Estimates, from a fitted model

For each compound: ML-estimated a-axis lattice constant [Angstrom]; ML-estimated enthalpy of formation from the elements [eV per atom]
TaV6Sn6 [P6/mmm]: 6.4 -0.17
LuSAu2 [Fm-3m]: 6.22 -1.02
Na2SiZn3As4 [P-3m1]: 4.37 -0.42
Fe2BiO2 [I4/mmm]: 3.95 -1.07
Ti0.2Zr0.8B2 [P6/mmm]: 3.23 -1.06
Ba0.82Co0.18FeO2 [P4/mmm]: 4.18 -2.16
HfAl2Co [I4mm]: 6.4 -0.57
K2Cu3Mg2H12 [P213]: 7.7 -0.13
MnCuF6 [R-3]: 5.12 -2.21
SmZn2Ge2 [P-3m1]: 4.24 -0.49
P9LaSn3Co4 [Im-3]: 8.1 -0.53
Sc2In8Rh [P4/mmm]: 4.40 -0.45
Au2GdTl [Fm-3m]: 7.0 -0.61
PrGa2Pd2 [I4/mmm]: 4.34 -0.83
AgZn2InTe3.97S0.03 [F-43m]: 6.22 -0.43
SrPtO3 [Pm-3m]: 4.19 -1.73
K4MnCl6 [R-3c]: 10.7 -2.10
CsPClF3 [I-42m]: 8.8 -2.44
Ir0.89Pt0.11Te2 [P-3m1]: 4.00 -0.29
Ca3Al2Ag12O12 [Ia-3d]: 10.0 -1.36
La2Au2H [P4/mbm]: 7.9 -0.73
CuMnAl [P63/mmc]: 4.54 -0.20
TiNi0.8704P0.1536Sn [F-43m]: 6.7 -0.56
DyHSi [P63/mmc]: 4.03 -0.72